Approximate values from a learned model (not simulated directly).

## tetragonal WPd<sub>6</sub>Ga (#123)
ML-DFT-r2SCAN results
compression modulus: 203 GPa

## orthorhombic Y<sub>11</sub>Pd<sub>4</sub>Ti<sub>9</sub> (#65)
ML-DFT-r2SCAN results
compression modulus: 68 GPa